Approximate values from a learned model for possibly hypothetical materials.

Task: estimate the ML-DFT (r2SCAN) result for Co3Rh4Si4 (space group Immm).
Answer: imaginary part of the interband dielectric function at 1 eV 33

Q: What does ML-DFT (r2SCAN) give for orthorhombic NaMoO2(AsO4) (space group #62) (at 300 kelvin)?
A: The κL,c is 1.4 W m⁻¹ K⁻¹.

Task: estimate the ML-DFT (r2SCAN) result for hexagonal CaSc3Mn2Al6 (space group #194).
Answer: largest atom-resolved magnetic moment 3.5 Bohr magnetons

Q: What does ML-r2SCAN+rVV10 give for C14H18FeN12O8 (space group P-1)?
A: The mean atomic volume is 9.4 A^3/atom.